However they are worded, all statements below give machine-learned estimates of the named method's results, not calculations or measurements. Some random noise has been added.

With surrogate r2SCAN, the interface segregation energy for the Ru interstitial where Mg meets Si(001) (remark: an idealized interface) is -2.2 eV.
The surrogate r2SCAN functional places the interfacial dopant segregation energy for the Mo3Si/Ge(001) interface with Sb at a site normally held by Ge (remark: an idealized interface) at -0.8 eV.
For the solute segregation energy (energy with the dopant at its preferred interface site less that with it in the semiconductor) of the Mo3Ge (A15)/Ge(001) interface with a single Ta interstitial (remark: an idealized interface), surrogate r2SCAN yields -3.5 eV.
Entry for the PtIn2 (relaxed from COD 9009697)/Si(001) heterointerface hosting Be on a host lattice site (remark: an idealized interface): surrogate r2SCAN dopant segregation energy = -2.2 eV.
The surrogate r2SCAN number for the bulk-to-interface segregation energy of a single Ta interstitial at the interface between ScB2 and SiGe(001) (remark: an idealized interface) is -2.43 eV.
At the surrogate r2SCAN level, the interface segregation energy for Ga at a site normally held by Ge at the interface of Ge(111) with an overlayer of TiAl3 (D022) (remark: an idealized interface) is about -0.7 eV.
Using surrogate r2SCAN, we find that the solute segregation energy (energy with the dopant at its preferred interface site less that with it in the semiconductor) for Te on a host lattice site at the interface of Si(111) with an overlayer of PtGa2 (remark: an idealized interface) is about -1.89 eV.
In surrogate r2SCAN, the interfacial segregation energy (energy at the preferred interface site, taking the semiconductor interior as zero) associated with the Ni interstitial at the interface of Si(111) with an overlayer of Nb3Ge (A15) (remark: an idealized interface) is -2.0 eV.
In the surrogate r2SCAN description of Zn at an interstitial site at an interface site in the Hf (hcp)/Si(110) stack (remark: an idealized interface), the segregation energy is about -2.3 eV.
The surrogate r2SCAN interface segregation energy for GdSi2 (ThSi2 type) on Si(110) with one Al atom in place of a host Si atom at the interface (remark: an idealized interface) is -1.2 eV.
The predicted interface segregation energy for a substitutional Al atom at an interface site in the TiAl3/Si(001) stack (remark: an idealized interface), using surrogate r2SCAN, is -1.1 eV.
